Machine-learning estimates, not calculations

Formula  Theory  Work of separation W_sep [J/m²]
Pt(100)/ZrSiSe(001) interface  estimated r²SCAN+rVV10  1.69